# Surrogate-model predictions (not calculations)

When the WCaSr2O6 (31-1) surface (No. 12) is calculated with ML-r²SCAN, the valence band maximum below the vacuum level is 5.6 eV.
We ran ML-r²SCAN on In5Ni (P-62m) and found that its formation enthalpy is 0.0 eV atom⁻¹.